Estimates, from a fitted model

# ML-estimated band gap energy [eV]; ML-estimated compression modulus [gigapascals]; ML-estimated enthalpy of formation [eV/atom]; ML-estimated Debye temperature [K]
Li$_{0.62}$Tl$_{0.38}$AsSe$_2$ | 1.5 22.6 -0.47 171
Lu$_{0.84}$Tb$_{0.16}$VO$_4$ | 3.7 141 -3.1 407
Ag$_2$MgGeTe$_4$ | 1.1 39.1 -0.31 170
CsPS2O7 | 6.2 17.4 -1.9 244
Sn$_{0.02}$Ge$_{2.98}$As$_2$ | 0.8 48.2 -0.04 293
TlYTe$_2$ | 1.0 32.6 -1.2 166
Tl$_2$PtSe$_2$ | 0.58 36.9 -0.34 129
Sr$_2$Si$_{0.5}$Rh$_{0.5}$O$_4$ (I4$_1$/a, #88) | 1.4 112 -2.8 406
Ga$_{0.9}$B$_{0.1}$Se (P$\bar{6}$m2, #187) | 2.1 33.2 -0.79 212
CsYGeS4 | 3.3 25.1 -1.5 211
TiPtO$_3$ | 1.6 206 -2.0 414
Ga$_{0.7}$Sb$_{1.3}$Se$_{0.06}$ | 0.68 46.2 -0.20 229
RbCdAsS4 | 2.7 20.1 -0.68 190
Dy$_4$Te$_3$Se$_4$ | 1.0 51 -1.8 195
Na$_7$SnI$_3$O$_{16}$ | 3.4 54 -1.3 371
Ga$_3$Te$_{2.39}$Se$_{0.61}$ | 1.5 34.7 -0.58 189
Zn$_3$TeS$_{5.6}$Se$_{0.4}$ | 2.1 37.3 -0.57 266
Al$_{0.1}$Ga$_{0.9}$Sb | 0.8 57 -0.23 273
RbTiVO$_5$ | 2.5 74 -2.8 430
Ca$_2$Pd$_{0.6}$Ge$_{0.4}$O$_4$ | 2.2 126 -2.5 484
Cs$_2$AgBi(ICl$_2$)$_2$ | 2.4 23.9 -1.3 141
CaH4I2O8 | 4.3 36.9 -1.1 291
Al$_{0.88}$Ga$_{0.12}$P | 2.5 88 -0.76 510
K3STe3 (C2/m) | 1.3 16.2 -0.9 166